Within ML-r²SCAN, a film of crystalline BaC on amorphous HfO2 (remark: a learned potential made the glass; this method failed a lab check) is found to have a Φm,eff of 3.37 eV.
Ta4IrNi3 (#25) was studied in ML-r²SCAN, where its formation energy equals -0.35 eV per atom.
CuMg2GaSe4 (#5) (temperature: 300 K) was studied in ML-r2SCAN+rVV10, where its isotopically pure κph equals 5.2 W/(m·K).
the CuGaO2 (01-12) [R-3m]/MgAl2C2 (0001) [P-3m1] heterojunction was studied in ML-r2SCAN+rVV10 with HSE06 band edges, where its VBO (CuGaO2 − MgAl2C2) equals -1.22 eV.
Within ML-r²SCAN, Co6NbO8 (#5) is found to have a modulus of elasticity in shear of 48.0 GPa.
The (0 0 1) face of Ta2Mn4CoIr2Pd3 (#67) was studied in ML-r²SCAN, where its E_vac − EF equals 4.54 eV.
Within ML-r²SCAN, the (111) surface of V4Au5Zn (Pmmm) is found to have a surface energy γ of 1.53 J/m^2.
Within ML-r²SCAN, the (0 1 1) face of RbMg2TlAs2O8 (#2) (from the bulk band edges) is found to have a valence band maximum below the vacuum level of 5.80 eV.